Machine-learning estimates, not calculations

| crystal | symmetry | case | theory | remark | result |
|---|---|---|---|---|---|
| ZnSe | - | Se-site P with an adjacent Se vacancy in charge state +1, zinc-blende | ML-predicted HSE06 | - | rate-limiting migration barrier 1.65 eV |
| diamond cubic Si | Fd-3m | interstitial Co atom with Te at a site normally held by Si as its nearest neighbour | ML-predicted HSE06 | shallow levels aren't counted | position of the +1/0 level above the VBM 1.1 eV |
| rutile TiO2 | - | nearest-neighbor pair of a Si_Ti substitution and Se at an O site | estimated HSE06 | - | binding energy, neutral complex from neutral partners 0.3 eV |
| monoclinic HfO2 | - | complex of Y at a Hf site and an extra, interstitial Fe atom | surrogate HSE06 | - | binding energy for all-neutral constituents 3.6 eV |
| SiC | F-43m | Zr atom at an interstitial site with charge 0, 3C | surrogate r2SCAN | - | migration energy 1.86 eV |
| hexagonal La2O3 | P-3m1 | nearest-neighbour configuration of the P-on-O substitution and the S-on-O substitution | ML-HSE06 | - | binding energy (positive if they attract) (P_O(+5) + S_O(0) → P_O–S_O(+5)) 1.3 eV |
| diamond | - | diffusing Fe interstitials with charge +1 | ML-estimated HSE06 | - | energy barrier for diffusion (excluding formation) 1.12 eV |
| h-BN | P63/mmc | H interstitial as a nearest neighbour of Cl occupying one N site | estimated HSE06 | shallow levels aren't counted | +3/+1 charge-state transition energy above the VBM 0.27 eV |
| β-Ga2O3 | - | Al_Ga substitution paired with a K interstitial | surrogate HSE06 | - | fixed-charge binding energy (q = +1) 0.07 eV |
| Hf0.5Zr0.5O2 in hafnia's polar orthorhombic form, with Hf and Zr in alternate (001) planes | - | first-neighbour pair formed by Sr occupying one Hf site and the Li interstitial | ML-HSE06 | - | binding energy (positive if they attract) (Sr_Hf(+1) + Li_i(+1) → Sr_Hf–Li_i(+2)) 0.15 eV |
| zinc-blende ZnTe | - | O interstitial and a single As atom replacing Te on neighbouring sites | ML-predicted HSE06 | - | energy lowering upon pairing, As_Te(0) + O_i(0) → As_Te–O_i(0) 0.63 eV |
| alpha-quartz SiO2 | - | complex of an extra Li atom between lattice sites and the Cu_i defect at nearest-neighbour separation | ML-predicted HSE06 | - | binding energy for Cu_i(+1) + Li_i(+1) → Cu_i–Li_i(+2) -0.99 eV |